Values estimated by a neural network for possibly hypothetical materials (not calculations).

With ML-r²SCAN+rVV10, we obtain for LaAlO$_3$(10$\bar{1}$4) covered by Os(0001) (remark: this method failed a lab check) a work of separation of 1.43 J/m^2.
With ML-r²SCAN+rVV10, we obtain for C49-type TiSi$_2$(111) covered by Tl(0001) (remark: this method failed a lab check) a work of separation of 1.04 J/m^2.
With ML-r²SCAN+rVV10, we obtain for MoSi$_2$(110) covered by Pt(111) (remark: this method failed a lab check) a work of separation of 4.66 J/m^2.
Calculations on ZnO(10$\bar{1}$0) covered by Mg(0001) with ML-r²SCAN+rVV10 (remark: this method failed a lab check) yield a work of separation of 1.65 J/m^2.
Calculations on bixbyite-type In$_2$O$_3$(110) covered by Zn(0001) with ML-r²SCAN+rVV10 (remark: this method failed a lab check) yield a work of separation of 1.19 J/m^2.
Calculations on Tl(0001) on LiCl(001) (rock salt structure) with ML-r²SCAN+rVV10 (remark: this method failed a lab check) yield a work of separation of 0.25 J/m^2.
Calculations on In(101) on HfGeO4(001) (scheelite structure) with ML-r²SCAN+rVV10 (remark: this method failed a lab check) yield a work of separation of 0.46 J/m^2.
With ML-r²SCAN+rVV10, we obtain for WSi$_2$(110) covered by La(111) (remark: this method failed a lab check) a work of separation of 2.99 J/m^2.
With ML-r²SCAN+rVV10, we obtain for Al-terminated AlB$_2$(0001) covered by Mo(110) (remark: this method failed a lab check) a work of separation of 4.40 J/m^2.
With ML-r²SCAN+rVV10, we obtain for KBr(001) covered by Cu$_3$Au(111) (remark: this method failed a lab check) a work of separation of 0.42 J/m^2.
With ML-r²SCAN+rVV10, we obtain for Ta-terminated Ta$_2$N(10$\bar{1}$1) covered by Pd(001) (remark: this method failed a lab check) a work of separation of 5.42 J/m^2.
With ML-r²SCAN+rVV10, we obtain for HfSiO$_4$(101) covered by Ru(0001) (remark: this method failed a lab check) a work of separation of 1.39 J/m^2.